inverse spinel Cd₂SnO₄ (P4₁22, #91), interchange of one Sn atom and one Cd atom, charge: 0
functional: ML-r2SCAN meta-GGA
energy cost of swapping two nearby atoms: 0.62 eV